Estimates from a network trained on simulations for possibly hypothetical materials

SrAgScF6 (space group P4mm, No. 99) | ML-r2SCAN shifted to the HSE06 gap | double refraction for 589 nm light: 0.0205
Yb2Br2Cl (space group Pmma) | ML-r2SCAN+rVV10 | hole DOS effective mass: 31.1 m0
SrAgPuO6 (space group C2, No. 5) | ML-r²SCAN | ΔE to next CB (same spin): 0.08 eV
C14H16CuN8S10 (space group P-1, No. 2) | ML-r2SCAN+rVV10 | splitting between the top valence band and the next same-spin band: 0.140 eV
Pd2CoPt8 (space group C2/m, No. 12) | ML-r²SCAN | E_form (SOC): -0.05 eV/atom
YAgCdF6 (space group P42nm, No. 102) | ML-r2SCAN shifted to the HSE06 gap | estimated offset of the absorption onset above the band gap: 0.882 eV
SmAl5Cu2Ru3 (space group C2/c) | ML-r²SCAN (remark: 4f moments left out) | highest spin moment in any atom-centred sphere: 0.28 μB
Y3Pd2PtGa3 (space group Cmcm) | ML-r²SCAN | reflectance at the dip: 40.9 %
MgVZn2NiB4O13 (space group P-1, No. 2) | ML-r2SCAN+U | Young modulus: 185 GPa
GaSrCaNi (space group P4mm, No. 99) | ML-r²SCAN | ε2 at 633 nm: 10.2
MgInGa6 (space group Amm2, No. 38) | ML-r²SCAN | 633 nm reflectance: 87.3 %
Na2PdSnSe4 (space group I4/mcm, No. 140) | ML-r²SCAN | phonon free energy at 600 K: -203 meV per atom
SrLaZnSbO6 (space group P-1) | ML-r²SCAN | hole Fröhlich coupling constant: 4.1
TlSmAs2Se6 (space group P21) | ML-r2SCAN+rVV10 shifted to the HSE06 gap | long-wavelength birefringence: 0.138
Cd2In2S5 (space group P-3m1, No. 164) | ML-r2SCAN+rVV10 | phonon free energy at 100 K: 26.8 meV per atom
Al3Mg7Ir4 (space group C2/m, No. 12) | ML-r²SCAN | total DOS at the Fermi energy calculated with SOC: 0.283 per eV per atom